Compound  Space group  System  Method  Remark  Result
a-Ta₂O₅-ZrO₂-SiO₂ (molar ratio 23.5:38.3:38.3)  -  -  ML-r2SCAN+rVV10  a learned potential made the glass  energy of formation ΔEf -3.18 eV per atom
Au  Fm-3m  dilute Y solute  ML-DFT-r2SCAN  -  solution energy referenced to the solute's elemental chemical potential -2.72 eV
RuAl(110) on NbB(010) (CrB structure)  -  -  ML-r2SCAN+rVV10  this method failed a lab check  reversible work per unit area to separate the interface into two free surfaces 4.54 J/m2
Ba₂YMn₃Te₈  P4/mmm  -  ML-DFT-HSE06  -  predicted band-gap energy 0.00 eV
Li₂CdAl  P3̄m1  -  ML-DFT-r2SCAN  -  bare plasma frequency ωpl 6.02 eV
brownmillerite-type C2A  -  -  ML-DFT-r2SCAN  -  clamped-ion dielectric permittivity ε(∞) 3.22
CaIrSiO₆  P3̄1c  -  ML-DFT-r2SCAN  -  heat of formation -2.07 eV per atom
SrCa₂I₆  C2/m  -  ML-r2SCAN+rVV10  -  effective mass (holes) 1.23 m_0
bilayer Li2WSe4  -  -  ML-r2SCAN+rVV10  this method failed a lab check  energy per unit area required to separate the layers 0.205 J/m2
SrSi (strontium monosilicide)  Cmcm  -  ML-DFT-r2SCAN  -  average linear thermal expansion coefficient at 300 K 13.7 ppm/°C
In₀.₂₅Al₀.₆₈₇₅Ga₀.₀₆₂₅As/AlSb₀.₃₇₅As₀.₆₂₅ heterojunction on GaAs(001)  -  -  ML-HSE06 with spin–orbit coupling  this method failed a lab check  valence band lineup (first layer measured from the second layer) -0.44 eV
Sr2TiGe2O8  P4bm  -  ML-DFT-r2SCAN  -  clamped-ion dielectric permittivity ε(∞) 3.23